{"compound": "Zn₄AgRhPd₂", "space_group": "P4/mmm", "method": "ML-r2SCAN meta-GGA", "formation energy [eV per atom]": -0.4}
{"compound": "Co₅MnGe₃", "space_group": "P6₃/mcm", "method": "ML-r2SCAN meta-GGA", "formation energy [eV per atom]": 0.0}